## amorphous Ga₀.₁₇Ge₀.₁₆Te₀.₃S₀.₃₇
ML-r2SCAN meta-GGA results
remark: a learned potential made the glass
static relative permittivity εr: 16.2

## Ti3V3Au2 in Pmm2
ML-r2SCAN meta-GGA results
incompressibility: 143 GPa

## Hf5Rh4 in P41212, (102) surface
ML-r2SCAN meta-GGA results
electron work function: 3.90 eV

## tetragonal Nb₃Si (100)/cubic MgS (100)
ML-r2SCAN+rVV10 with HSE06 band edges results
remark: this method failed a lab check
Schottky barrier to the conduction band: 0.96 eV

## MgGeN2 in I-42d, (211) surface, from the bulk band edges
ML-HSE06 hybrid DFT results
VBM depth below vacuum: 6.34 eV

## β-Al1.25Ga0.75O3/β-Al1.5In0.5O3 on β-Al0.75Ga1.25O3(−201)
an ML model of a dielectric-dependent hybrid+SOC results
remark: this method failed a lab check
valence band lineup (β-Al₁.₂₅Ga₀.₇₅O₃ measured from β-Al₁.₅In₀.₅O₃): -0.32 eV

## Br21 Cs3 Cu1 Hg1 Sb3 in C2/m
ML-r2SCAN+rVV10 results
estimated bandgap energy: 0.39 eV

## Al1 Ba1 C1 Mg1 O7 Y1 in P1̄, neutral Y monovacancy (VY), yttrium-rich environment
ML-r2SCAN meta-GGA results
defect formation energy: 13.60 eV

## crystalline Nb₃Ca electrode on a-Al₂O₃
ML-r2SCAN meta-GGA results
remark: a learned potential made the glass; this method failed a lab check
effective work function: 3.40 eV

## (010) C₆H₁₀Cu₂P₂₀ surface in P2₁/c, from the bulk band edges
ML-r2SCAN+rVV10 results
VBM depth below vacuum: 4.94 eV

## amorphous Si70Ti30 oxide
an ML model of a learned potential results
volumetric mass density: 2.53 g/cm^3

## Ag14ZnSb in Amm2
ML-r2SCAN+rVV10 results
estimated bandgap energy: 0.00 eV

## (110) Al2 Ni8 Si1 surface in C2/m
an ML model of the study of adsorption in HSE06 (starting from r2SCAN+rVV10's structures) results
HSE06 ΔE_ads(O): -0.23 eV

## In₀.₅Ga₀.₅As₀.₅₆₂₅P₀.₄₃₇₅–AlP₀.₁₂₅As₀.₈₇₅ heterointerface, pseudomorphic on Ge(110)
ML-HSE06+SOC results
remark: this method failed a lab check
conduction band lineup (AlAs₀.₈₇₅P₀.₁₂₅ measured from In₀.₅Ga₀.₅As₀.₅₆₂₅P₀.₄₃₇₅): 0.14 eV

## Ge1 Hg2 O8 Ti2 in C2/m
ML-r2SCAN+U, with HSE06's ε∞ results
total (electronic + ionic) dielectric constant: 22.9

## (101̄0) H3 N1 Na1 O3 V1 surface in P6₃
ML-r2SCAN meta-GGA results
surface formation energy: 0.45 J/m^2

## amorphous Ti50Nb41Si9 oxide
ML-r2SCAN+rVV10 results
remark: a learned potential made the glass
volumetric mass density: 4.01 g/cm^3

## B1 Se3 Tl3 in P2₁/m, Si substituting for B (SiB)
ML-r2SCAN+rVV10 with HSE06 band edges results
remark: further charges may be stable
charge-state transition level (+/0) referenced to the VBM: 0.56 eV

## SbO(PO4) in Cc
ML-r2SCAN meta-GGA results
total (electronic + ionic) dielectric constant: 7.2

## monolayer h-BN on TiTe2
ML-r2SCAN+rVV10 results
ideal work of separation (unrelaxed): 0.25 J/m^2

## B2 Ca4 O25 S6 in P3̄
ML-r2SCAN meta-GGA results
remark: without LO-TO splitting
highest Γ-point phonon frequency: 1364 1/cm

## crystalline TaAlC₂ electrode on a-ZrO₂
ML-r2SCAN meta-GGA results
remark: a learned potential made the glass; this method failed a lab check
effective work function: 4.37 eV

## cubic HgF₂ (111)/orthorhombic ZnSiN₂ (010)
ML-r2SCAN+rVV10 with HSE06 band edges results
valence band lineup (HgF₂ measured from ZnSiN₂): -1.22 eV

## amorphous Si69La18S13 oxide
ML-r2SCAN with HSE06's shift results
remark: a learned potential made the glass; this method failed a lab check
estimated Tauc gap: 6.60 eV

## trigonal SrMg₂Sb₂ (0001) covered by cubic NbFeSb (110)
ML-r2SCAN+rVV10 results
remark: this method failed a lab check
interface separation energy: 1.61 J/m^2

## Ge1 Rh1 Te3 in R3̄, H in an interstitial position (Hᵢ)
ML-HSE06 hybrid DFT results
remark: further charges may be stable
charge-state transition level (0/-) referenced to the VBM: 0.37 eV

## amorphous Sr65Si35 oxynitride with 12% N
an ML model of a learned potential results
volumetric mass density: 3.97 g/cm^3

## Hf₂Si on GaSb (100)
ML-r2SCAN with HSE06 band edges results
remark: this method failed a lab check
Schottky barrier to the conduction band: 0.42 eV

## Mg₀.₅Hg₀.₅Se–In₀.₂₅Al₀.₁₈₇₅Ga₀.₅₆₂₅Sb heterointerface, pseudomorphic on InP(001)
ML-HSE06+SOC results
remark: this method failed a lab check
conduction band lineup (In₀.₂₅Al₀.₁₈₇₅Ga₀.₅₆₂₅Sb measured from Hg₀.₅Mg₀.₅Se): 0.87 eV

## Ge8B4AsP3 in Pna21, (120) surface
ML-r2SCAN meta-GGA results
VBM depth below vacuum: 4.99 eV

## Y5Zn3 in P4/mmm
ML-r2SCAN meta-GGA results
Drude plasma energy ħΩ_p: 2.60 eV

## indium antimonide in F4̄3m, C substituting for Sb (CSb), under the most favorable growth conditions for the defect
ML-r2SCAN+rVV10 with HSE06 band edges results
remark: further charges may be stable
defect formation energy at mid-gap: 2.90 eV